{"formula": "Cs3ScNb2O8", "sg": "P-3m1, no. 164", "xc": "ML-r2SCAN", "electronic permittivity": 3.30}
{"formula": "WC on top of AlGaN2 (10-10)", "xc": "ML-r2SCAN with HSE06 band edges", "remark": "this method failed a lab check", "electron barrier [eV]": 1.81}
{"formula": "Ce10Nb12H9C3S43", "sg": "R3m, no. 160", "xc": "ML-r2SCAN", "bulk modulus [GPa]": 51.8}
{"formula": "BiPdSe", "sg": "P213", "case": "(100) surface", "xc": "ML-RPBE", "adsorption energy of H by RPBE [eV]": 0.22}
{"formula": "amorphous Zn87B13 oxide", "xc": "ML-r2SCAN", "remark": "a learned potential made the glass", "static dielectric constant": 11.3}
{"formula": "ordered GeSiCl0.5Br0.5", "sg": "P2/m, no. 10", "xc": "ML-r2SCAN, averaged at 300 K, over all directions", "mean hole mass [mₑ]": 0.42}
{"formula": "Ba6Al12Ga4Os2O33", "sg": "Amm2, no. 38", "xc": "ML-r2SCAN", "mean electron mass [m_e]": 3.0}
{"formula": "Li2ZnF4", "sg": "C2/m", "case": "(010) surface, from the bulk band edges", "xc": "ML-HSE06", "ionization energy [eV]": 9.17}
{"formula": "(110) Ba2Bi12Pd3Pt2Rh3 surface", "sg": "P1, no. 1", "xc": "ML-r2SCAN+rVV10", "work function [eV]": 3.94}
{"formula": "(0001) La2Ga6Al surface", "sg": "P-3m1, no. 164", "xc": "ML-r2SCAN", "work function [eV]": 3.58}
{"formula": "HfB2 on diamond(110)", "xc": "ML-r2SCAN", "interface energy [J/m²]": 4.88}
{"formula": "SrGa2As2", "sg": "P2/m, no. 10", "case": "C_As defect, in the growth limit that most favours this defect", "xc": "ML-r2SCAN with HSE06 band edges", "remark": "further charges may be stable", "formation energy with Fermi level in mid gap [eV]": 1.78}